crystal & symmetry & system & functional & median mean free path (MFP) of heat-conducting phonons [nm] \\
\hline
ordered GeS$_{0.875}$Se$_{0.125}$ & #160 & temp. 300 K & ML-r²SCAN+rVV10 & 28.5 \\
NaCoTaO$_4$ & #7 & temp. 300 K & ML-r²SCAN+U & 24.6 \\
NdGaN$_2$ & #87 & temp. 300 K & ML-r2SCAN meta-GGA & 43 \\
InTb(BO3)2 & R-3 & at 300 K & ML-r2SCAN meta-GGA & 48 \\
InAsO$_4$ & #30 & temp. 300 K & ML-r2SCAN meta-GGA & 40 \\
ScZr$_3$F$_{15}$ & #167 & temp. 300 K & ML-r2SCAN meta-GGA & 9.0 \\
AuSiS$_2$ & #62 & temp. 300 K & ML-r2SCAN meta-GGA & 20.6 \\
LiIn$_6$AgTe$_{15}$ & #62 & temp. 300 K & ML-r²SCAN+rVV10 & 22.6 \\
Ag$_2$Cr$_2$O$_7$ & #12 & temp. 300 K & ML-r2SCAN meta-GGA & 3.17 \\
Ba3Sb2Se8 & P-3m1 & at 300 K & ML-r²SCAN+rVV10 & 3.19 \\
GdSiBO$_5$ & #144 & temp. 300 K & ML-r2SCAN meta-GGA & 30.5 \\
TlCoS$_2$ & #166 & temp. 300 K & ML-r2SCAN meta-GGA & 8.0 \\
AcLu3Se6 & P21/m & at 300 K & ML-r²SCAN+rVV10 & 30.9 \\
Na$_2$Li$_2$GeSe$_4$ & #6 & temp. 300 K & ML-r2SCAN meta-GGA & 8.9 \\
Ni3V2O8 & P4332 & at 300 K & ML-r²SCAN+U & 92 \\
Ta$_{12}$FeO$_{20}$ & #23 & temp. 300 K & ML-r²SCAN+U & 91 \\